Machine-learning estimates, not calculations

F on O's site next to interstitial Cu in zircon (ZrSiO4) was studied in surrogate HSE06 (remark: shallow levels aren't counted), where its thermodynamic charge transition level (+2/0) from the valence band equals 4.52 eV.